Calculated results with some random noise added

approximate HSE06 run on orthorhombic disilicon dinitride oxide (#36), P atom occupying a Si lattice site (P_Si) (remark: some electrons of P_Si(-3) may be the host's own) finished: E_CBM - E(3-/-) = 0.83 eV
approximate HSE06 run on c-silicon, Se–Se complex (Se_Si–Se_Si) finished: pair binding energy (positive means attraction) for neutral pair from neutral constituents = 2.08 eV
approximate HSE06 run on monoclinic hafnia (#14), vacancy–Lu complex (V_O–Lu_Hf) finished: pair binding energy (positive means attraction) for neutral pair from neutral constituents = 3.96 eV
approximate HSE06 run on monoclinic HZO (#7), Sr–La complex (Sr_Hf–La_Zr), ordered alloy (remark: the host may rearrange around La_Zr–Sr_Hf(+2); the host may rearrange around Sr_Hf(+2)) finished: pair binding energy (positive means attraction) for La_Zr^{0} + Sr_Hf^{2+} -> (La_Zr-Sr_Hf)^{2+} = -0.06 eV